Crystal	Space group	Functional	Result
Ga8Sn8Te15Se5	P2_1/c, no. 14	ML-r2SCAN+rVV10	estimated volumetric deformation potential of the energy gap 2.45 eV
Ti3Ir4P4	Immm	ML-DFT (r2SCAN)	reflectivity at 650 nm 50.7 %
CaYSi2	Pmmn, no. 59	ML-DFT (r2SCAN)	bulk modulus under hydrostatic loading 70 GPa
Y8Nb3CoC3N4	Cmc2_1, no. 36	ML-DFT (PBEsol)	saturation magnetic polarisation J_s 0.021 T
FePd4ZnGa2	P4/mmm, no. 123	ML-DFT (r2SCAN)	ω_p,min 4.57 eV
Cu3ZnO4	P42/mmc	ML-DFT (r2SCAN)	max. phonon frequency 629 cm⁻¹
Mg2NiPt	I4/mmm, no. 139	ML-DFT (r2SCAN)	reflectivity at 450 nm 57.1 %
Cs3K(SeO3)2	P-3m1, no. 164	ML-DFT (r2SCAN)	θ_Debye 205 K